{"formula": "ordered ZnSnAs₀.₇₅P₁.₂₅ (223̄)", "sg": "Cc", "xc": "ML-r²SCAN+rVV10", "γ_surf [J m⁻²]": 0.91}
{"formula": "Rb₂GeBr₂F₄ (112)", "sg": "I4/mmm", "xc": "ML-r²SCAN+rVV10", "γ_surf [J m⁻²]": 0.20}
{"formula": "ThZrO₄ (112)", "sg": "I4₁/amd", "xc": "ML-r2SCAN meta-GGA", "γ_surf [J m⁻²]": 0.95}
{"formula": "AlFeNd₂O₆ (100)", "sg": "P2₁/c", "xc": "ML-r2SCAN meta-GGA", "γ_surf [J m⁻²]": 1.50}
{"formula": "Au₃Ag₂Rb (0001)", "sg": "P6/mmm", "xc": "ML-r2SCAN meta-GGA", "γ_surf [J m⁻²]": 0.72}
{"formula": "AlIn₂As₃ (010)", "sg": "C222₁", "xc": "ML-r²SCAN+rVV10", "γ_surf [J m⁻²]": 0.76}
{"formula": "Y₂ThGe₂Te (001)", "sg": "Pmmn", "xc": "ML-r2SCAN meta-GGA", "γ_surf [J m⁻²]": 0.42}
{"formula": "Ag₅SbO₅ (201)", "sg": "C2/m", "xc": "ML-r2SCAN meta-GGA", "γ_surf [J m⁻²]": 0.66}
{"formula": "Al₃Rh₆Fe (100)", "sg": "P2₁/m", "xc": "ML-r2SCAN meta-GGA", "γ_surf [J m⁻²]": 2.32}
{"formula": "Pb4CoB3", "sg": "Cmcm", "case": "(010) surface", "xc": "ML-r2SCAN meta-GGA", "γ_surf [J m⁻²]": 0.14}
{"formula": "K2BaSiO4", "sg": "P213", "case": "(110) surface", "xc": "ML-r2SCAN meta-GGA", "γ_surf [J m⁻²]": 0.55}
{"formula": "InZr₁₆C₈Te₇ (101̄3)", "sg": "P6̄m2", "xc": "ML-r2SCAN meta-GGA", "γ_surf [J m⁻²]": 1.40}